Predictions of a model fitted to DFT (not simulated directly)

Compound & Space group & Case & Functional & Remark & Result \\
\hline
SeO & C2 & - & ML-r2SCAN and r2SCAN+rVV10 & - & high-frequency relative permittivity 5.03 \\
Na$_2$ReBrCl$_5$ & I4mm & - & ML-r2SCAN+rVV10 & - & hole effective mass 2.22 mₑ \\
Tl$_4$In$_3$AlS$_8$ & P4/nbm & S-site vacancy & ML-HSE & further charges may be stable & E(+1/0) - E$_{VBM}$ 0.87 eV \\
Tl$_2$Cd$_3$Br$_8$ & C2/m & at 300 K & ML-r2SCAN+rVV10 & - & phonon thermal conductivity of the isotopically pure crystal 0.50 W/m·K \\
ScVO$_2$(TeO$_3$)$_2$ & P2$_1$/c & - & ML-HSE & - & high-frequency relative permittivity 4.07 \\
Mg$_3$BiN & P6$_3$/mmc & - & ML-r²SCAN & - & bulk modulus 70 GPa \\
β-AlIn$_{0.25}$Ga$_{0.75}$O$_3$/β-Ga$_2$O$_3$ heterostructure (substrate: β-Al$_{0.25}$Ga$_{1.75}$O$_3$(010)) & - & - & an ML model of a dielectric-dependent hybrid + SOC & this method failed a lab check & barrier height for holes going from β-AlIn$_{0.25}$Ga$_{0.75}$O$_3$ to β-Ga$_2$O$_3$ -0.06 eV \\
Al$_{21}$Zn$_9$Pd$_2$Au$_3$ & Pm & (10-1) surface & ML-r²SCAN & - & surface energy per unit area 1.04 J m⁻² \\